Every entry in this file is a machine-learned estimate of what the listed functional would return, not a calculated or measured result. Some random noise has been added.

The estimated r2SCAN+rVV10 result for the relaxed adhesion energy (work per area to split the interface, minimized over which surface keeps the impurity) of TiN(001) deposited over Mn impurities at 9.9e14 cm⁻² on rutile-type TiO2(100) (remark: this method failed a lab check: a work of adhesion's change between two substrates) is about 2.0 J/m².
The entry for a single Al interstitial paired with an interstitial Mn atom at nearest-neighbour distance in cuprite Cu2O records the estimated HSE06 binding energy (energy released when two neutral defects form a neutral pair) as 2.5 eV.
Estimated pair stabilization energy (energy saved by combining two neutral defects into a neutral complex) for a single S atom replacing Si adjacent to an extra Zr atom between lattice sites in silicon (estimated HSE06): 1.4 eV.
In the estimated r2SCAN description of MgO(001) (rock salt structure) covered first with 11.4 atoms/nm² of O and then with Al(001) (remark: not checked against measurements), the work of separation (relaxed separated slabs minus the joined interface, per unit area, with the impurity on its preferred side) is 0.7 J/m2.
With exchange and correlation described by estimated HSE06, the pair dissociation energy (energy needed to split the neutral pair into isolated neutral defects) for Ge containing one Na atom in an interstitial position and substitutional Bi on the Ge site as nearest neighbours is 0.37 eV.
Applied to the Cu(111)/HfO2(111) (baddeleyite structure) interface after the addition of an amount of S equivalent to 0.44 ML (remark: this method failed a lab check: a work of adhesion's change between two substrates), estimated r2SCAN+rVV10 gives the work of adhesion (energy per area to part the interface into relaxed surfaces, leaving the impurity where the energy is lower) as 0.7 J/m².
